Task: estimate the ML-r2SCAN+U result for Mn2Co5Ag3Sn5F30 in P-31c.
Answer: effective hole mass 11 mₑ

Q: What does ML-r2SCAN+rVV10 give for the B-terminated aluminium diboride-type TaB2(0001)/Zn(0001) interface (remark: this method failed a lab check)?
A: The work of interfacial separation per unit area is 1.5 J/m².

Task: estimate the ML-r2SCAN+rVV10 with HSE06 band edges result for the BaO-terminated cubic perovskite-type BaTiO3(001)/Au(111) interface.
Answer: n-SBH 2.6 eV

Q: What does ML-r2SCAN+U give for Ba3Cu2O5 in P2, #3?
A: The shear modulus G is 41 GPa.

Q: What does ML-r2SCAN give for a (3 1 0) slab of Al (aluminium) in P4_2/mnm, #136?
A: The surface energy σ is 1.0 J/m².

Q: What does ML-r2SCAN+rVV10 give for K9AsTe3 in P2_1/c, #14?
A: The estimated VBM–CBM gap is 1.1 eV.

Q: What does an ML model of a calculation of effective masses (r2SCAN on HSE06's structure, without spin-orbit coupling) give for LiMgGaO3 in Cmc2_1, #36?
A: The ⟨mh*⟩ is 3 mₑ.

Q: What does ML-r2SCAN give for Mn4B4O in P-3m1, #164?
A: The shear modulus G is 132 GPa.

Task: estimate the ML-r2SCAN with HSE06 band edges result for Ba vacancy in Ba3SiO in Imma (in the growth that favours it most) (remark: further charges may be stable).
Answer: defect formation energy E^f for a mid-gap Fermi level 1.1 eV

Q: What does ML-r2SCAN give for a-Si0.61Zr0.3Ta0.09O1.07N0.65 (remark: a learned potential made the glass)?
A: The dielectric constant κ (static) is 12.

Task: estimate the ML-r2SCAN+rVV10 with HSE06 band edges result for a PtTe contact to GaS monolayer (remark: this method failed a lab check).
Answer: n-SBH 1.2 eV

Q: What does ML-r2SCAN give for Nb5Bi in P-4m2, #115?
A: The bulk modulus is 164 GPa.

Q: What does ML-r2SCAN with hybrid band edges give for an amorphous Hf0.8Ga0.2O1.9/GaN stack (remark: a learned potential made the glass; this method failed a lab check)?
A: The CBO (Hf0.8Ga0.2O1.9 minus GaN) is 1.7 eV.

Task: estimate the ML model of the study of adsorption in HSE06 (starting from r2SCAN's structures) result for the (100) surface of CaSc2O4 in Fd-3m.
Answer: adsorption energy E_ads of F at the HSE06 level 0.7 eV

Task: estimate the ML model of a dielectric-dependent hybrid with spin–orbit coupling result for LaScO3/LaAlO3 on GdScO3(001) (remark: this method failed a lab check).
Answer: VBM of LaScO3 relative to LaAlO3 -0.1 eV

Task: estimate the ML-r2SCAN with HSE06 band edges result for In vacancy in InP in F-43m (in the growth that favours it most) (remark: further charges may be stable).
Answer: defect formation energy E^f for a mid-gap Fermi level 2.7 eV

Q: What does ML-r2SCAN give for a (0001) slab of MgB16N16 in P-6m2, #187?
A: The ionization energy is 4.7 eV.

Task: estimate the ML-r2SCAN result for amorphous ZrO2 with a BeTi overlayer, with 7 interfacial O atoms per nm² (remark: a learned potential made the glass).
Answer: work of separation with slabs frozen at the interface geometry 3.6 J/m²

Q: What does ML-r2SCAN give for a single copper impurity atom in In (indium metal) in I4/mmm, #139?
A: The enthalpy of solution from the pure element is 0.8 eV.

Q: What does ML-r2SCAN+rVV10 give for BiTeP4 in C2?
A: The ΔEf is 0.0 eV per atom.

Q: What does ML-r2SCAN give for ThAlB4 in Cmmm, #65?
A: The plasma energy ħω_p (r2SCAN) is 4.1 eV.

Q: What does ML-r2SCAN give for a-Si0.78Mg0.15La0.07O0.98N0.55 (remark: a learned potential made the glass)?
A: The formation energy is -2.2 eV per atom.

Q: What does ML-r2SCAN with HSE06's shift give for a-HfO2-La2O3-Ta2O5-SiO2 (12 mol% SiO2, 11.4 mol% La2O3 and 8.4 mol% Ta2O5, balance HfO2) (remark: a learned potential made the glass; this method failed a lab check)?
A: The estimated Tauc optical gap is 5.2 eV.

Task: estimate the ML-r2SCAN result for La2TiNbO3N3 in C2/c.
Answer: ε∞ 8

Q: What does ML-r2SCAN+rVV10 give for the (40-1) surface of Mo5Se6 in C2/m?
A: The work function Φ is 5.2 eV.

Q: What does ML-r2SCAN give for a-TiO2-Ta2O5-La2O3 (21.9 mol% Ta2O5 and 7.1 mol% La2O3, balance TiO2) (remark: a learned potential made the glass)?
A: The dielectric constant κ (static) is 26.

Task: estimate the ML-HSEsol result for Rb2ZnSnS4 in I-42m, #121.
Answer: ε∞ 4.2

Q: What does ML-r2SCAN give for AgCu3O2 in P-31c, #163 (temperature: 300 K)?
A: The kL (no isotope scattering) is 1.6 W/m·K.

Q: What does ML-r2SCAN give for a (1 0 0) slab of In4Te3Pt3 in C2/m, #12?
A: The surface energy σ is 0.5 J/m².

Task: estimate the ML-r2SCAN result for CeMg2H7 in P4_12_12, #92.
Answer: ε∞ 5.6

Task: estimate the ML-r2SCAN+U+rVV10 result for Li2TcBr6 in P-31m, #162.
Answer: electron effective mass 6 mₑ

Q: What does ML-r2SCAN give for YIr6As6 in P-4b2?
A: The shear modulus G is 64 GPa.